Y2Sc2O (space group P4/mmm), (110) surface by ML-r2SCAN meta-GGA => work function 3.08 eV
tetragonal RhTaZr2 (212) surface (space group P4/mmm) by ML-r2SCAN meta-GGA => work function 3.66 eV
cubic Ni3Sc (110) surface (space group Pm-3m) by ML-DFT (PBEsol) => work function 4.06 eV
tetragonal WTi4C5 (100) surface (space group I4/m) by ML-r2SCAN meta-GGA => work function 3.97 eV